1. InGa2AlO6 (space group Pna21, no. 33): ML-DFT (r2SCAN) ΔEf -2.30 eV atom⁻¹
2. AgCu2NbTe4 (space group P-42m): ML-DFT (r2SCAN) static dielectric constant 8.8